Calculated results with some random noise added

monoclinic HfO2, S-H pair (S(O)–H(i)) / approximate HSE06 (remark: a level of S_O–H_i may be missing) / pair binding energy (positive if bound) for neutral pair from neutral constituents 1.02 eV
quartz (SiO2) (P3221), Mg-N pair (Mg(Si)–N(O)) / approximate HSE06 (remark: Mg_Si–N_O can rearrange into a lower defect; the host may rearrange around Mg_Si(0)) / pair binding energy (positive if bound) for neutral pair from neutral constituents 3.05 eV
monoclinic ZrO2 (P21/c), Nb on Zr's site next to Sr on Zr's site / approximate HSE06 / pair binding energy (positive if bound) for (Nb(Zr)–Sr(Zr))^2- formed from Nb(Zr)^0 + Sr(Zr)^2- 0.34 eV
wurtzite GaN, Ca-Fe pair (Ca(Ga)–Fe(Ga)) / approximate HSE06 / pair binding energy (positive if bound) for (Ca(Ga)–Fe(Ga))^- formed from Ca(Ga)^- + Fe(Ga)^0 -0.02 eV
h-BN (P63/mmc), Si on B's site next to a vacancy of B / approximate HSE06 (remark: Si_B–v_B(-3) may not be converged; v_B can rearrange into a lower defect) / pair binding energy (positive if bound) for (Si(B)–V(B))^3- formed from Si(B)^- + V(B)^2- 1.42 eV
monoclinic Ga2O3, Zr-vacancy pair (Zr(Ga)–V(Ga)) / approximate HSE06 (remark: the host may rearrange around Zr_Ga–v_Ga(+1); Zr_Ga–v_Ga can rearrange into a lower defect; v_Ga can rearrange into a lower defect) / pair binding energy (positive if bound) for (Zr(Ga)–V(Ga))^+ formed from Zr(Ga)^+ + V(Ga)^0 0.17 eV
4H-SiC, Cl-Mg pair (Cl(C)–Mg(Si)) / approximate HSE06 / pair binding energy (positive if bound) for (Cl(C)–Mg(Si))^0 formed from Cl(C)^2+ + Mg(Si)^2- 3.46 eV
sapphire (Al2O3), La-Cu pair (La(Al)–Cu(i)) / approximate HSE06 (remark: La_Al–Cu_i(+2) is lower with its parts further apart) / pair binding energy (positive if bound) for (La(Al)–Cu(i))^2+ formed from La(Al)^0 + Cu(i)^2+ 0.54 eV
wurtzite AlN, B-H pair (B(Al)–H(i)) / approximate HSE06 / pair binding energy (positive if bound) for (B(Al)–H(i))^- formed from B(Al)^0 + H(i)^- 0.22 eV
HfSiO4 (I41/amd), B-Ti pair (B(Si)–Ti(Hf)) / approximate HSE06 (remark: the host may rearrange around B_Si–Ti_Hf(+1)) / pair binding energy (positive if bound) for (B(Si)–Ti(Hf))^+ formed from B(Si)^+ + Ti(Hf)^0 0.66 eV